compound	symmetry	system	theory	remark	result
VLa4	P-4m2	-	ML-DFT-PBEsol	-	electrical resistivity at 300 K 182 μΩ cm
TaVSb(103) surface	P4/nmm, no. 129	-	ML-DFT (r2SCAN)	-	electron work function 4.3 eV
amorphous Al41Y32Si27 oxide	-	-	an ML model of a learned potential	-	volumetric mass density 3.6 g cm⁻³
K2MgHf2Te6	C2/m	-	ML-r2SCAN+rVV10	-	effective mass of a hole (m*h) 0.4 m0
CaBi2 on AlGaSb2(001)	-	-	ML-r2SCAN with HSE06 band edges	this method failed a lab check	n-type Schottky barrier height 0.3 eV
Ho	P6₃/mmc, no. 194	dilute B_Ho center	ML-r2SCAN+rVV10	-	E_sol relative to the pure solute element 1.5 eV
interface between Au(001) and SrO(110) (rock salt type)	-	-	ML-r2SCAN+rVV10 with HSE06 band edges	-	n-type Schottky barrier height 2.4 eV
a-Si–Al–O–N (21.5 at.% Si, 16.2 at.% Al, 52.3 at.% O and 10 at.% N)	-	-	ML-hybrid DFT (HSE06)	a learned potential made the glass	estimated band gap (tail states included) 4.8 eV
cubic Ta(100)/cubic CuAu₃(110) interface	-	-	ML-r2SCAN+rVV10	this method failed a lab check	work of separation 4.3 J m-2
MnCrH₉C₁₆O₇	Cm, no. 8	-	ML-r2SCAN+rVV10	-	effective mass of a hole (m*h) 35 m0
V₄WRu	P4/mmm, no. 123	-	ML-DFT (r2SCAN)	-	compression modulus 246 GPa
CsSrP	Pnma, no. 62	V_Sr center	ML-hybrid DFT (HSE06)	further charges may be stable	transition level ε(+/0) measured from the VBM 0.5 eV